Estimates, from a fitted model

For each compound: ML-estimated room-temperature thermal conductivity [W/(cm K)]; ML-estimated formation enthalpy [eV per atom]; ML-estimated modulus of elasticity [GPa]; ML-estimated characteristic Debye temperature [kelvin]; ML-estimated mean atomic volume [Å³]
KGa(WO4)2 0.027, -2.23, 57, 277, 16.49
As2Te2.7Se0.3 0.009, -0.06, 51, 187, 27.9
Sr2Zr2Bi4Ru3O18 0.016, -2.07, 146, 358, 13.35
CaSe3 0.013, -1.09, 49.9, 228, 25.0
NiSbPt 0.21, -0.35, 138, 252, 15.93
GaS0.2Se0.8 0.09, -0.90, 49.5, 217, 23.7
Sc2Ge2O7 0.072, -2.87, 185, 564, 12.13
KSbTe2 0.0080, -0.56, 33.5, 163, 35.5
Sr3Mn2Te5 0.013, -1.37, 49.2, 190, 32.5
ZnSnP1.05As0.95 0.038, -0.28, 92, 314, 23.7
CuDyPb 0.030, -0.47, 111, 261, 22.2
Ta3Tl9SnS14 0.0038, -0.69, 22.4, 127, 27.3
nitrogen trifluoride 0.020, -0.56, 7.2, 139, 15.70
ZrC0.14N0.42 0.16, -1.33, 235, 403, 15.72
Cu0.85Ni0.15Nb3Se6 (#182) 0.017, -0.89, 100, 255, 20.4
LiRbI2 0.0075, -1.56, 16.7, 130, 38.3